Surrogate-model predictions

At the ML-estimated r²SCAN+rVV10 level, a film of osmium (0001) (P6$_{3}$/mmc) on terbium (0001) (P6$_{3}$/mmc) shows an ideal work of separation (W$_{sep}$) of 4.18 J/m2.
According to ML-estimated r²SCAN+rVV10, a film of TiRe (111) (Pm$\bar{3}$m) on tantalum (110) (Im$\bar{3}$m) has an ideal work of separation (W$_{sep}$) of 5.15 J/m2.